Machine-learning estimates, not calculations

Formula, Symmetry, System, Theory, Result
CdTe, F-43m, "S migration by the vacancy mechanism, zinc-blende, on Te's site, paired with a vacancy of Te, charge 0", estimated HSE06, long-range migration barrier 1.68 eV
CaF2, Fm-3m, "interstitial Cr diffusion, fluorite-type, charge +1", ML-predicted HSE06, migration barrier 1.87 eV
BN, -, "+2 state of Co interstitial, zinc-blende", ML-r2SCAN, migration barrier 1.41 eV
Cu2O, -, "P atom at an interstitial site in charge state +5, cuprite", surrogate r2SCAN, migration enthalpy 1.63 eV